These calculated values have been blurred a little, so none is exact

wurtzite AlN (P63mc), N vacancy | approximate HSE06 | transition level below conduction band (+3/+2) 5.46 eV
cubic diamond (carbon), Mg_{C}–C_{i} complex | approximate HSE06 | transition level below conduction band (-1/-2) 0.63 eV
zinc-blende GeSi, P_{Si}–P_{Si} complex, compositionally ordered alloy | approximate HSE06 (remark: P_Si–P_Si(0) can rearrange into a lower defect; P_Si–P_Si can rearrange into a lower defect; at or just beyond a band edge in HSE06) | transition level below conduction band (+1/0) -0.11 eV
zinc-blende ZnSe (F-43m, no. 216), Li_{Zn}–Vac_{Zn} complex | approximate HSE06 (remark: Li_Zn–v_Zn can rearrange into a lower defect) | transition level below conduction band (-2/-3) 0.65 eV
germanium-I, S_{Ge}–O_{i} complex | approximate HSE06 | transition level below conduction band (+1/0) 0.12 eV
polar orthorhombic hafnium(IV) oxide (Pca21, no. 29), Vac_{O}–H_{i} complex | approximate HSE06 (remark: the atom fills the vacancy) | transition level below conduction band (+3/+1) 3.72 eV